Predictions of a model fitted to DFT (not first-principles results).

We ran ML-r2SCAN+rVV10 with HSE06 band edges on the Ta (110)/ML HfSe2 junction (remark: this method failed a lab check) and found that its electron barrier is 0.3 eV. We ran ML-DFT (r2SCAN) on Br in Co at 900 K and found that its free energy of segregation to grain boundaries is -1.2 eV.